Estimates, from a fitted model

# ML-estimated enthalpy of formation from the elements [eV per atom]; ML-estimated polycrystalline Young's modulus [GPa]; ML-estimated polycrystalline bulk modulus [GPa]; ML-estimated thermal conductivity λ [W/(cm K)]; ML-estimated Debye temperature θ_D [kelvins]
MgH6TeO7: -1.39, 84, 54, 0.0213, 487
triclinic Cu(NCO)2 [P-1]: -0.21, 25.3, 16, 0.0332, 265
BRh [I41/amd]: -0.43, 290, 260, 0.377, 506
La2Y: -0.04, 41.3, 32, 0.101, 164
Hf3N2: -1.63, 324, 220, 0.211, 391
PbNbF7: -2.93, 51, 41, 0.0092, 250
Li6BaRe3Br20: -1.18, 20.0, 18, 0.0062, 146
LiSr3SbO6: -2.69, 128, 100, 0.0168, 417
Ru(SeO4)2: -0.75, 48.6, 27, 0.0437, 278
EuRh3: -0.38, 145, 150, 0.184, 232
SrRu: 0.12, 43.5, 42, 0.208, 178
Al2ZnNi: -0.42, 150, 110, 0.57, 433
rhombohedral Mg3S2 [R32]: -1.27, 78, 60, 0.146, 449
Rb2LiNdBr6: -2.11, 21.9, 17, 0.00477, 150
NiMoH10Se9: -0.18, 18.5, 15, 0.0154, 183
Co3I: -0.02, 71, 61, 0.101, 230
MgNb2: 0.05, 119, 120, 0.178, 315
NaGaCl4: -1.65, 15.0, 13, 0.0110, 178
Ho0.9Zr0.1: -0.09, 62, 43, 0.072, 181
Sr3Y4CO11: -3.43, 129, 110, 0.0183, 427
Rb2PtCl4: -1.58, 18.2, 13, 0.0091, 148
Ni2RhSi [Fm-3m]: -0.53, 173, 220, 0.215, 351
Au2HfGa: -0.53, 76, 150, 0.205, 158
CsPbI1.02Br1.98: -1.30, 19.0, 14, 0.00257, 114
MnBiN2: 0.08, 121, 100, 0.088, 298
ZrBr4: -1.58, 16.0, 11, 0.0093, 127
Ba4CaO5: -2.93, 103, 80, 0.0145, 312
Pt2MnSn: -0.58, 105, 160, 0.299, 203
tetragonal Ba3O4 [P42/mbc]: -2.59, 70, 67, 0.0132, 256
NbSe2Sn: -0.80, 69, 64, 0.107, 212
Mg2CuAs2SeO11: -1.69, 101, 66, 0.0317, 440
SrTm2FeS5: -1.94, 91, 72, 0.0112, 279